Surrogate-model predictions for possibly hypothetical materials.

## Sc₆Sn₂B [Fm-3m]
ML-DFT (r2SCAN) results
mean imaginary dielectric constant ε₂ due to interband transitions at wavelengths of 800 to 2500 nm: 22.0

## BaMo₆Be₈ [R-3]
ML-DFT (r2SCAN) results
mean imaginary dielectric constant ε₂ due to interband transitions at wavelengths of 800 to 2500 nm: 41.5

## Ca₂LaSiN [P4/mmm]
ML-DFT (r2SCAN) results
mean imaginary dielectric constant ε₂ due to interband transitions at wavelengths of 800 to 2500 nm: 8.9

## Mg₁₀AuBi₄ [I4/m]
ML-r2SCAN+rVV10 results
mean imaginary dielectric constant ε₂ due to interband transitions at wavelengths of 800 to 2500 nm: 11.6

## SmF2 [Fm-3m]
ML-DFT (r2SCAN) results
mean imaginary dielectric constant ε₂ due to interband transitions at wavelengths of 800 to 2500 nm: 0.1

## Ti₃NbIr₂ [P4/mmm]
ML-DFT (r2SCAN) results
mean imaginary dielectric constant ε₂ due to interband transitions at wavelengths of 800 to 2500 nm: 50.4

## ordered Ba₂Mg₀.₅Zn₀.₅Ge₃Bi₄ [Pnma]
ML-DFT (r2SCAN) results
mean imaginary dielectric constant ε₂ due to interband transitions at wavelengths of 800 to 2500 nm: 22.2

## La₄IrTe₃ [Cmmm]
ML-r2SCAN+rVV10 results
mean imaginary dielectric constant ε₂ due to interband transitions at wavelengths of 800 to 2500 nm: 8.7

## Pd₃Ga₇ [C2/m]
ML-DFT (r2SCAN) results
mean imaginary dielectric constant ε₂ due to interband transitions at wavelengths of 800 to 2500 nm: 51.2

## Sc₈Sn₃PS₄ [R-3m]
ML-DFT (r2SCAN) results
mean imaginary dielectric constant ε₂ due to interband transitions at wavelengths of 800 to 2500 nm: 21.2

## InGaNi2W [P-62m]
ML-DFT (r2SCAN) results
mean imaginary dielectric constant ε₂ due to interband transitions at wavelengths of 800 to 2500 nm: 31.1

## La₉Y₃Ag₁₀Rh₂ [P1]
ML-DFT (r2SCAN) results
mean imaginary dielectric constant ε₂ due to interband transitions at wavelengths of 800 to 2500 nm: 42.1

## Fe₂Ag₃Ge [P6₃/mmc]
ML-DFT (r2SCAN) results
mean imaginary dielectric constant ε₂ due to interband transitions at wavelengths of 800 to 2500 nm: 44.4

## Y₂Ni₁₆Ga [R3m]
ML-DFT (r2SCAN) results
mean imaginary dielectric constant ε₂ due to interband transitions at wavelengths of 800 to 2500 nm: 49.9

## MgOs₆In₅ [Cmmm]
ML-DFT (r2SCAN) results
mean imaginary dielectric constant ε₂ due to interband transitions at wavelengths of 800 to 2500 nm: 22.0

## Si6SnPdRh6 [I4/mmm]
ML-DFT (r2SCAN) results
mean imaginary dielectric constant ε₂ due to interband transitions at wavelengths of 800 to 2500 nm: 28.4

## OsIr₃Pt₄Si₄ [P-43m]
ML-DFT (r2SCAN) results
mean imaginary dielectric constant ε₂ due to interband transitions at wavelengths of 800 to 2500 nm: 27.1

## Au₅Ge [C2]
ML-DFT (r2SCAN) results
mean imaginary dielectric constant ε₂ due to interband transitions at wavelengths of 800 to 2500 nm: 56.4

## TiWMn₂ [Fm-3m]
ML-DFT (r2SCAN) results
mean imaginary dielectric constant ε₂ due to interband transitions at wavelengths of 800 to 2500 nm: 19.4

## Ta₂NbSc [Fm-3m]
ML-DFT (r2SCAN) results
mean imaginary dielectric constant ε₂ due to interband transitions at wavelengths of 800 to 2500 nm: 39.4

## CaYIn2 [I41md]
ML-DFT (r2SCAN) results
mean imaginary dielectric constant ε₂ due to interband transitions at wavelengths of 800 to 2500 nm: 27.8

## MgY₃Au₆ [R-3]
ML-DFT (r2SCAN) results
mean imaginary dielectric constant ε₂ due to interband transitions at wavelengths of 800 to 2500 nm: 44.2

## Li4La3Sb4 [Immm]
ML-DFT (r2SCAN) results
mean imaginary dielectric constant ε₂ due to interband transitions at wavelengths of 800 to 2500 nm: 5.1

## Ni₈TiB₂ [C2/m]
ML-DFT (r2SCAN) results
mean imaginary dielectric constant ε₂ due to interband transitions at wavelengths of 800 to 2500 nm: 52.6